Estimated by a model fitted to DFT

At the ML-predicted r2SCAN+rVV10 level, Fm-3m LaMg3(100) on I4/mmm NbGa3(001) shows an interfacial work of separation of 2.25 J/m^2.